ReB2Ru3 (Fddd) by ML-PBEsol -> resistivity at 300 K 46 μΩ cm